Rough figures, taken from calculations and perturbed at random

{"formula": "α-quartz silicon dioxide", "sg": "No. 154", "case": "defect pair of a fluorine-on-oxygen substitution and a carbon-on-silicon substitution", "xc": "approximate hybrid DFT (HSE06)", "charge-state transition level (0/−) referenced to the VBM [eV]": 6.94}
{"formula": "HfZrO₄ (HZO)", "sg": "No. 7", "case": "defect pair of a titanium-on-hafnium substitution and a nitrogen-on-oxygen substitution, ordered alloy phase", "xc": "approximate hybrid DFT (HSE06)", "remark": "the host may rearrange around N_O–Ti_Hf(+5); the host may rearrange around N_O(+5); N_O(+5) may not be converged", "Eb (N_O[5+] + Ti_Hf[0] -> (N_O–Ti_Hf)[5+], isolated defects minus complex) [eV]": 1.11}
{"formula": "4H-silicon carbide", "case": "defect pair of a phosphorus-on-carbon substitution and a boron-on-carbon substitution", "xc": "approximate hybrid DFT (HSE06)", "Eb (Fermi level at the valence band maximum, isolated defects minus complex) [eV]": 0.16}
{"formula": "α-aluminum oxide", "case": "defect pair of a nitrogen-on-oxygen substitution and a hafnium-on-aluminum substitution", "xc": "approximate hybrid DFT (HSE06)", "charge-state transition level (2+/+) referenced to the VBM [eV]": 0.66}
{"formula": "Si (silicon)", "sg": "No. 227", "case": "copper diffusing interstitially, diamond-cubic, charge state 0, unpaired electrons: 1", "xc": "approximate DFT (r2SCAN)", "remark": "At the lowest form or the saddle a carrier is only weakly bound, and spreads over much of the supercell", "ΔEm for 3D migration [eV]": 0.18}
{"formula": "monoclinic zirconium dioxide", "case": "defect pair of an yttrium-on-zirconium substitution and a magnesium-on-zirconium substitution", "xc": "approximate hybrid DFT (HSE06)", "Eb (Mg_Zr[0] + Y_Zr[−] -> (Mg_Zr–Y_Zr)[−], isolated defects minus complex) [eV]": 0.28}
{"formula": "HfO₂ (hafnia)", "sg": "No. 29", "case": "copper diffusing interstitially, polar orthorhombic, charge state +1", "xc": "approximate DFT (r2SCAN)", "migration energy barrier along the [0 0 1] direction [eV]": 0.68}
{"formula": "wurtzite gallium(III) nitride", "sg": "No. 186", "case": "defect pair of a nitrogen self-interstitial and a manganese-on-gallium substitution", "xc": "approximate hybrid DFT (HSE06)", "Eb (Mn_Ga[0] + Nᵢ[+] -> (Mn_Ga–Nᵢ)[+], isolated defects minus complex) [eV]": 1.13}